According to ML-DFT (r2SCAN), Ba8Pd2Pt3 (space group C2/m) has an ε$_2$ at 1 eV excluding the intraband (Drude) term of 20.9.
According to ML-DFT (r2SCAN), MgCoSi$_2$Ge (space group C2) has an ε$_2$ at 1 eV excluding the intraband (Drude) term of 23.4.
According to ML-DFT (r2SCAN), La$_2$YAl$_4$Pd$_7$ (space group Pnma) has an ε$_2$ at 1 eV excluding the intraband (Drude) term of 38.1.
At the ML-DFT (r2SCAN) level, Sr$_2$AuIn$_3$Pb$_4$ (space group P-4m2) shows an ε$_2$ at 1 eV excluding the intraband (Drude) term of 24.8.